compound & method & remark & Schottky barrier to the conduction band [eV] \\
\hline
Ru contact on diamond(110) & ML-r²SCAN with HSE06 band edges & this method failed a lab check & 4.31 \\
TiSi contact on O-terminated diamond(001) & ML-r²SCAN with HSE06 band edges & this method failed a lab check & 3.14 \\
Nb3Pt contact on AlN(10-10) & ML-r²SCAN with HSE06 band edges & this method failed a lab check & 2.68 \\
VRh contact on GaAs(001) & ML-r²SCAN with HSE06 band edges & this method failed a lab check & 0.62 \\
RhO2 contact on SiGe(110) & ML-r²SCAN with HSE06 band edges & this method failed a lab check & 0.71 \\
NbNi3 contact on Ge(110) & ML-r²SCAN with HSE06 band edges & this method failed a lab check & 0.51 \\
Ta2Se contact on In2AsP(001) & ML-r²SCAN with HSE06 band edges & this method failed a lab check & -0.09 \\
PtSn contact on Si(111) & ML-r²SCAN with HSE06 band edges & this method failed a lab check & 0.72 \\